Rough figures, taken from calculations and perturbed at random

{"formula": "sapphire (aluminium oxide)", "case": "complex of a silicon dopant on an aluminum site and a zinc dopant on an aluminum site (Si_Al–Zn_Al)", "xc": "approximate HSE", "(2+/1+) level relative to the valence band maximum [eV]": 0.68}
{"formula": "diamond cubic Si", "sg": "Fd-3m", "case": "Ge on Si's site next to Te on Si's site", "xc": "approximate HSE", "pairing energy for Ge_Si[0] + Te_Si[0] → (Ge_Si-Te_Si)[0] (positive = bound) [eV]": -0.15}
{"formula": "HfO2", "sg": "Pca21", "case": "Sr on Hf's site next to Ta on Hf's site", "xc": "approximate HSE", "pairing energy for Sr_Hf[2-] + Ta_Hf[0] → (Sr_Hf-Ta_Hf)[2-] (positive = bound) [eV]": 0.13}
{"formula": "3C-carborundum", "case": "complex of an aluminum dopant on a silicon site and a nitrogen dopant on a carbon site (Al_Si–N_C)", "xc": "approximate HSE", "pairing energy for E_F at midgap (positive = bound) [eV]": 0.67}
{"formula": "gallium mononitride", "case": "complex of a cadmium dopant on a gallium site and fluorine in an interstitial position (Cd_Ga–F_i)", "xc": "approximate HSE", "remark": "Cd_Ga–F_i can rearrange into a lower defect", "(0/1-) level's depth below the conduction band minimum [eV]": 2}
{"formula": "aluminium nitride", "case": "complex of a sulfur dopant on a nitrogen site and a sulfur dopant on a nitrogen site (S_N–S_N)", "xc": "approximate HSE", "(1+/0) level relative to the valence band maximum [eV]": 5.1}